Crystal	Space group	System	Functional	Remark	Result
WV2O8	#31	-	ML-r²SCAN+U	-	estimated band gap 1.69 eV
trithorium tetranitride	#220	-	ML-r2SCAN meta-GGA	-	static dielectric constant 49.8
rhombohedral TlBiS2(01-12) deposited on P-AuBr(001)	-	-	ML-r²SCAN+rVV10 with HSE06 band edges	-	valence band offset ΔE_v (positive if lower in AuBr) 0.80 eV
tetragonal CuGaS2(110) deposited on rhombohedral Al2O3(01-12)	-	-	ML-r²SCAN+rVV10 with HSE06 band edges	-	valence band offset ΔE_v (positive if lower in Al2O3) 3.25 eV
Ag24Ni3CdLi4	#12	(131)-oriented surface	ML-r2SCAN meta-GGA	-	workfunction 4.17 eV
AlGa7Ni8SbAs7	C2	-	ML-r²SCAN+rVV10	-	shear modulus of elasticity 54 GPa
Rh2P in contact with AlSb(001)	-	-	ML-r2SCAN meta-GGA	-	interfacial energy γ 0.43 J m⁻²
GaNi2	#194	(10-11)-oriented surface	ML-r2SCAN meta-GGA	-	workfunction 4.64 eV
AlPd2Sr	#225	(221)-oriented surface	ML-r2SCAN meta-GGA	-	workfunction 2.71 eV
InIrNiMn	#216	(221)-oriented surface	ML-r2SCAN meta-GGA	-	surface energy 1.80 J m⁻²
Mg2YC	#180	-	ML-r2SCAN meta-GGA	-	orientation-averaged linear expansion coefficient α(300 K) 11.9 ppm/K
tungsten-gallium amorphous alloy (69 at.% W and 31 at.% Ga)	-	-	ML-r2SCAN meta-GGA	a learned potential made the glass	material density 15.60 g/cm3